These calculated values have been blurred a little, so none is exact.

Approximate HSE | Ca on Y's site next to Hf on Y's site in cubic Y2O3 (Ia-3) (remark: at or just beyond a band edge in HSE06) | double acceptor level (-/2-) above E$_v$ | about 6.1 eV
Next is TiSi$_2$(010) [Fddd] grown on Te$_2$SO$_7$(010) [Pmn2$_1$] (remark: this method failed a lab check: work of separation), where approximate r2SCAN+rVV10 puts the interface separation energy at 0.9 J/m².
With the approximate r2SCAN with HSE06 band edges functional, the electron Schottky barrier for AlGaN$_2$(000$\bar{1}$) contacted by Ca$_2$In (remark: this method failed its lab check) works out to about 1.8 eV.
With the approximate r²SCAN functional, the energy of segregation to the interface from within Al$_{0.25}$Ga$_{0.75}$N for interstitial Cl at the Al$_{0.25}$Ga$_{0.75}$N/GaN(0001) interface (2.85×10¹⁴/cm²) (remark: a nearly equal site gives another shift) works out to about 0.0 eV.
Note on a missing oxygen atom next to hafnium-site strontium in HfO$_2$ (Pca2$_1$): transition level (2-/4-) above E$_v$ with approximate PBE0 is about 5.85 eV.
Property: ΔE$_{seg}$ (bulk reference); system: As for Ge in plane 1 (site 3, with 2 Ti and 3 Ge as neighbours) at a contact of amorphous Ti0.50Ge0.50 on Ge, sample 1; approximate r2SCAN (VASP, unrelaxed) value: about -0.83 eV.
Note on Br as an interstitial at the interface of Si0.75Ge0.25 on Si(110) (1.19×10¹⁴ per cm²) (remark: another sort of site lies lower; the alloy is an ordered stand-in): ΔE (interstitial in Si bulk minus main interface site) with approximate HSE is about 0.08 eV.
The approximate r²SCAN prediction for the transition level (2-/4-) above E$_v$ of silicon-site phosphorus next to silicon-site aluminum in hafnon (HfSiO$_4$) (remark: Al_Si–P_Si(-2) has rearranged away from the named sites; Al_Si–P_Si(-4) has rearranged away from the named sites; some electrons of Al_Si–P_Si(-4) may be the host's own) is about 5.62 eV.
